Machine-learning estimates, not calculations

θ-Al2O3 [C2/m], Se on O's site next to interstitial H | estimated DFT-HSE06 | binding energy of the complex for Se_O[+1] + H_i[+1] → (Se_O-H_i)[+2] (energy cost of separating the pair): -0.38 eV
3C-SiC [F-43m], Be on Si's site next to Pt on C's site | surrogate DFT-HSE06 | binding energy of the complex for Be_Si[0] + Pt_C[+2] → (Be_Si-Pt_C)[+2] (energy cost of separating the pair): 3.97 eV
baddeleyite-type hafnium dioxide, Sn_Hf–N_i center | ML-predicted DFT-HSE06 | binding energy of the complex for Sn_Hf[-2] + N_i[-3] → (Sn_Hf-N_i)[-5] (energy cost of separating the pair): -0.76 eV